Surrogate-model predictions

HfRu(111) on NaLuS$_{2}$(10-14)
functional: ML-r²SCAN+rVV10
remark: this method failed a lab check: work of separation
interfacial work of separation: 1.81 J/m²

Pm-3m TiRe(110) on C2/m CuNbO3(110)
functional: ML-r²SCAN+rVV10
remark: this method failed a lab check: work of separation
interfacial work of separation: 2.86 J/m²

MoSi$_{2}$(001) on cubic La(111)
functional: ML-r²SCAN+rVV10
interfacial work of separation: 3.37 J/m²

Cu$_{3}$Au(111) on CuSe$_{2}$(010)
functional: ML-r²SCAN+rVV10
interfacial work of separation: 1.22 J/m²